ZnS (space group P6$_3$mc), As interstitial by an ML model of the study of a defect (r2SCAN, against HSE06's band edges) (remark: further charges may be stable) → defect formation energy at mid-gap under the most favorable growth conditions 3.84 eV
HfZrO4 (space group Cmmm), Ti on Hf's site, in the growth that favours it most by ML-r2SCAN with HSE06 band edges (remark: further charges may be stable) → formation energy ΔE$_f$ with the Fermi level at the center of the bandgap 0.69 eV
Ga$_{12}$Ta$_2$Ca$_{10}$O$_{33}$ (space group P2$_1$/c), substitutional F impurity at the O site, defect formation energy minimized over growth conditions by ML-r2SCAN with HSE06 band edges (remark: further charges may be stable) → formation energy ΔE$_f$ with the Fermi level at the center of the bandgap -0.13 eV
Al$_6$Sr$_2$O$_{11}$ (space group Pnnm), Co interstitial by an ML model of the study of a defect (r2SCAN, against HSE06's band edges) (remark: further charges may be stable) → defect formation energy at mid-gap under the most favorable growth conditions 2.35 eV
Bi$_3$Sb$_2$As$_3$S$_{12}$ (space group P$\bar{4}$m2), substitutional O impurity at the Sb site, defect formation energy minimized over growth conditions by ML-r2SCAN+rVV10 with HSE06 band edges (remark: further charges may be stable) → formation energy ΔE$_f$ with the Fermi level at the center of the bandgap 1.28 eV
Li4La3YS8 (space group P-1), Li vacancy, in the growth that favours it most by ML-r2SCAN+rVV10 with HSE06 band edges (remark: further charges may be stable) → formation energy ΔE$_f$ with the Fermi level at the center of the bandgap 0.55 eV
In$_2$Sr$_2$O$_5$ (space group Ima2), substitutional Ca impurity at the Sr site, defect formation energy minimized over growth conditions by ML-r2SCAN with HSE06 band edges (remark: further charges may be stable) → formation energy ΔE$_f$ with the Fermi level at the center of the bandgap 0.29 eV
WBaS$_4$ (space group P2$_1$/c), F interstitial, defect formation energy minimized over growth conditions by ML-r2SCAN with HSE06 band edges (remark: further charges may be stable) → formation energy ΔE$_f$ with the Fermi level at the center of the bandgap 1.27 eV